# Neural-network predictions for known or invented materials (not calculations)

formula & space group & system & functional & remark & result \\
\hline
MnFe$_{3}$N$_{4}$ & I$\bar{4}$2m & - & ML-DFT (r2SCAN) & - & estimated band-gap energy 0.00 eV \\
Im-3m Na(100) on Fm-3m ThO2(111), fit 2 & - & - & ML-r2SCAN+rVV10 with HSE06 band edges & this method failed a lab check & n-type barrier height 0.99 eV \\
NbTaTiO$_{x}$ glass (Nb:Ta:Ti = 59:31:10) & - & - & ML-DFT (r2SCAN) & a learned potential made the glass & static dielectric constant 22.8 \\
CuZn(110) on top of matlockite-type BiOCl(001) & - & - & ML-r2SCAN+rVV10 & this method failed a lab check & interfacial cleavage energy 0.34 J/m² \\
Y-Ge-O-N glass (cation ratio Y:Ge = 63:37, N/(N+O) = 0.2) & - & - & ML-hybrid DFT (HSE06) & a learned potential made the glass & estimated electronic band gap taking tail states into account 4.00 eV \\
CaSc$_{2}$O$_{4}$ & Cmcm & F$_\text{O}$ defect & ML-hybrid DFT (HSE06) & further charges may be stable & E(1-/0) - E$_{VBM}$ 4.92 eV \\
I4/mmm Ca2ZnN2(110) on C2/c BiVO4(110) & - & - & ML-r2SCAN+rVV10 & this method failed a lab check & work of separation (WoS) 1.09 J/m² \\
Bi4OTe3IF3 & R-3m & (10-14) surface & ML-r2SCAN+rVV10 & - & ionisation energy 5.26 eV \\